Estimates for ideal, clean interfaces

ML-estimated r²SCAN+rVV10 gives cubic BaO (100) on top of monoclinic HfSe$_3$ (101) an interfacial work of separation of 0.4 J/m^2.
ML-estimated r²SCAN+rVV10 predicts that orthorhombic Ni$_2$Si (101) on top of rhombohedral Bi$_2$Te$_3$ (0001) (remark: this method failed a lab check: work of separation) has an interfacial work of separation of 1.22 J/m^2.
ML-estimated r²SCAN+rVV10 gives cubic TmAu (100) on top of hexagonal Ti (0001) an interfacial work of separation of 3.5 J/m^2.
ML-estimated r²SCAN+rVV10 predicts that tetragonal V$_8$N (110) on top of orthorhombic Ba$_3$P$_4$ (110) (remark: this method failed a lab check: work of separation) has an interfacial work of separation of 2.77 J/m^2.
ML-estimated r²SCAN+rVV10 predicts that tetragonal CuBS$_2$ (101) on top of cubic TlBr (100) has an interfacial work of separation of 0.41 J/m^2.
ML-estimated r²SCAN+rVV10 gives trigonal Ti$_2$O (10-10) on top of tetragonal Hf$_2$Si (211) an interfacial work of separation of 4.25 J/m^2.
ML-estimated r²SCAN+rVV10 gives Fd-3m YIr2(110) on C2221 Y3TaO7(100) (remark: this method failed a lab check: work of separation) an interfacial work of separation of 2.38 J/m^2.
ML-estimated r²SCAN+rVV10 gives cubic Ir (110) on top of orthorhombic Bi$_2$SiO$_5$ (110) (remark: this method failed a lab check: work of separation) an interfacial work of separation of 1.66 J/m^2.